# Predictions of a model fitted to DFT for materials that may not exist

At the ML-r2SCAN+rVV10 level, Mg0.46P0.31Ca0.23O1.47 glass (remark: a learned potential made the glass) shows a formation energy relative to the pure elements of -3.00 eV per atom.
According to ML-r2SCAN+rVV10, In0.86Sb0.14 glass (remark: a learned potential made the glass) has a formation energy relative to the pure elements of 0.00 eV per atom.
According to ML-r2SCAN+rVV10, zirconium lanthanum germanium oxynitride glass (Zr0.77La0.15Ge0.08O0.77N0.77) (remark: a learned potential made the glass) has a formation energy relative to the pure elements of -2.53 eV per atom.
At the ML-r2SCAN+rVV10 level, SiZrOx glass (Si:Zr = 92:8) (remark: a learned potential made the glass) shows a formation energy relative to the pure elements of -3.02 eV per atom.
At the ML-r2SCAN+rVV10 level, Ti0.62Y0.22Si0.1Bi0.06O1.86 glass (remark: a learned potential made the glass) shows a formation energy relative to the pure elements of -3.33 eV per atom.
According to ML-r2SCAN+rVV10, W0.57C0.18H0.14P0.11 glass (2.279 g/cc) (remark: a learned potential made the glass) has a formation energy relative to the pure elements of 0.32 eV per atom.
According to ML-DFT-r2SCAN, amorphous Fe73B21Ge6 (remark: a learned potential made the glass) has a formation energy relative to the pure elements of 0.02 eV per atom.
At the ML-r2SCAN+rVV10 level, amorphous Al57Hf21Ti16La6 oxide (remark: a learned potential made the glass) shows a formation energy relative to the pure elements of -3.40 eV per atom.